compound, symmetry, system, method, remark, result
Al3SbSe3, "R3m, No. 160", -, ML-r²SCAN, -, B0 41.2 GPa
"interface of InGaP (In fraction 0.1875) with CdS, (001) orientation, at the in-plane lattice constant of GaAs", -, -, ML-HSE06 + SOC, this method failed a lab check, CBO (second layer − the first layer) -0.81 eV
BeMgTe2, "I-42d, No. 122", -, ML-HSEsol, -, low-frequency dielectric constant 7.9
TiCa3O6, "R-3, No. 148", "migration of the O vacancy, ion charge: -2, path: the easiest", ML-r2SCAN on a learned potential's paths, -, migration barrier Em 0.87 eV
Ta3Zr8P4, "C2/m, No. 12", -, ML-r²SCAN, -, ħω_p 2.43 eV
HgY2S4, "R-3m, No. 166", -, ML-r2SCAN+rVV10, -, formation energy per atom -1.70 eV atom⁻¹
amorphous Er0.6Zr0.4O1.03N0.44 on 4H-SiC, -, -, ML-r2SCAN with hybrid band edges, a learned potential made the glass; this method failed a lab check; 4f levels left out, CBO (insulator relative to the semiconductor) -0.18 eV
BaMoO3(110) on top of BaO2(001), -, -, ML-r2SCAN+rVV10 with HSE06 band edges, this method failed a lab check, electron barrier height 2.08 eV
Nb3Mg on amorphous HfSiO4, -, -, ML-r²SCAN, a learned potential made the glass; this method failed a lab check, metal gate effective work function 3.75 eV
CaRbCsO2, "I4/mmm, No. 139", -, ML-r²SCAN, -, ion-clamped dielectric constant 3.21
GaN(10-10) contacted by Zr2Rh, -, -, ML-r²SCAN, -, interface energy per unit area -0.74 J/m^2
BeCu(SeO3)2, C2/c, at 300 K, ML-r²SCAN, -, κL (isotopically pure) 5.0 W/m·K
Ti4SnBe5O15, "Cmm2, No. 35", "O vacancy defect (Vac_O), in the growth that favours it most", ML-r2SCAN with HSE06 band edges, further charges may be stable, midgap formation energy -0.04 eV
α-Ga2O3(11-20) contacted by Co, -, -, ML-r2SCAN with HSE06 band edges, this method failed a lab check, electron barrier height 0.97 eV
InPdY (20-21) surface, "P-62m, No. 189", -, ML-r²SCAN, -, CO adsorption energy (r2SCAN) -1.50 eV
MoB(110) with a Ni(001) overlayer, -, -, ML-r2SCAN+rVV10, this method failed a lab check, reversible work per unit area to separate the interface into two free surfaces 4.44 J/m^2
ZnAuMn2 (331) surface, "Fm-3m, No. 225", -, ML-r²SCAN, -, surface energy per unit area 1.41 J/m^2
Zr4Sc2AgNaS12, "P2_1, No. 4", -, ML-r²SCAN, -, estimated bandgap energy 1.37 eV
β-silicon nitride-structured Si3N4(10−10) with an Ir(111) overlayer, -, -, ML-r2SCAN+rVV10 with HSE06 band edges, -, electron barrier height 3.98 eV
Cd2Zn3MgRb6F18, "Cm, No. 8", -, ML-r²SCAN, -, conduction-band effective mass 0.55 m_0
BaSi2O5(100) covered by Pd(111), -, -, ML-r2SCAN+rVV10, this method failed a lab check, work per unit area to separate the interface into two free surfaces 0.55 J/m^2
La6As2Y3S, "I222, No. 23", -, ML-r2SCAN+rVV10, -, modulus of rigidity (G) 25.7 GPa
In2Al2Y8P3N, "R-3m, No. 166", -, ML-r²SCAN, -, B0 76 GPa
GdLa2O4, "P-3m1, No. 164", -, ML-r²SCAN, -, r2SCAN-BTE orientationally averaged lattice thermal conductivity at room temperature in the isotopically pure limit 6.1 W/m·K